Estimates, from a fitted model

Columns: ML-estimated dielectric constant; ML-estimated incompressibility [gigapascals]
Sr3CrO6 is 12, 66
SrZr2PbO6 is 67, 145
Ca0.95Sr0.05Co0.92Al0.16Si1.92O6 is 8, 121
Ba2YbTa0.05Nb0.95Ce0.018O6.04 (Fm-3m, cubic) is 35, 138
Sr2CuO7Si2 is 7.9, 99
Pd0.25Zr0.25Hf0.235Ti0.015Sn0.25O2 is 19, 190
BaTa4O11 is 46, 173
Tb2Hf2Te7 is 27, 40.9